Estimated by a model fitted to DFT

[ML-estimated r2SCAN+rVV10] P6/mmm AlB₂(0001)/Fm-3m LiCl(100) stack (remark: this method failed a lab check: work of separation): work of separation = 0.22 J/m²
[ML-estimated r2SCAN+rVV10] Pnma TiSi(001)/I4/mmm HfH₂(112) stack: work of separation = 2.45 J/m²
[ML-estimated r2SCAN+rVV10] P-3m1 CaMg₂N₂(0001)/P6₃mc ZnO(0001)A stack: work of separation = 2.23 J/m²
[ML-estimated r2SCAN+rVV10] Immm Ti₃B₄(001)/F-43m ScPdSb(110) stack (remark: this method failed a lab check: work of separation): work of separation = 2.39 J/m²
[ML-estimated r2SCAN+rVV10] Pm-3m NbRh₃(100)/Fm-3m Fe₃Si(100) stack: work of separation = 5.72 J/m²
[ML-estimated r2SCAN+rVV10] Cmmm Ta₅B₆(010)/P4₂/mnm IrO₂(100) stack: work of separation = 4.13 J/m²
[ML-estimated r2SCAN+rVV10] Fd-3m ScNi₂(111)/Pnma PdGe(101) stack: work of separation = 3.33 J/m²
[ML-estimated r2SCAN+rVV10] P4/mbm YB₄(001)/Pca2₁ HfO₂(100) stack (remark: this method failed a lab check: work of separation): work of separation = 2.36 J/m²